Estimated by a model fitted to DFT

[estimated HSE06] monoclinic Ga2O3, nearest-neighbor pair of a beryllium interstitial and zinc substituting for gallium: binding energy for Zn_Ga(-1) + Be_i(+2) → Zn_Ga–Be_i(+1) = 1.29 eV
[surrogate HSE06] HfZrO4 (space group Pc), P_O substitutional defect as a nearest neighbour of a single Cu atom replacing Hf, an ordered alloy: neutral binding energy = 5.78 eV
[ML-predicted HSE06] ferroelectric orthorhombic HfO₂, complex of a C-for-O substitution and interstitial vanadium: E_b for (C_{O}–vanadiumᵢ)⁴⁻ from C_{O}²⁻ + vanadiumᵢ²⁻ (positive means attraction) = -0.03 eV
[surrogate HSE06] wurtzite ZnO, complex of a Cr interstitial and a Li interstitial (remark: shallow levels aren't counted): +2/+1 charge-state transition energy above the VBM = 1.8 eV
[estimated HSE06] wurtzite GaN, Na_i defect paired with an interstitial Be atom at nearest-neighbour distance: energy lowering upon pairing, Be_i(+2) + Na_i(+1) + 2 e⁻ → Be_i–Na_i(+1) = -0.13 eV
[ML-estimated HSE] wurtzite aluminum nitride (space group P63mc), S incorporated on the N sublattice next to the vanadium interstitial: binding energy of the complex for Fermi level at the valence band maximum (> 0 is attractive) = -1.57 eV
[ML-HSE06] 4H-SiC, F-on-Si substitution directly beside N at an interstitial site: binding energy (positive if they attract) (F_Si(+1) + N_i(+1) → F_Si–N_i(+2)) = 2.94 eV
[surrogate HSE06] Si-I, substitutional S on the Si sublattice paired with an extra, interstitial Be atom: Fermi-level-dependent binding energy at the valence band's top = -0.14 eV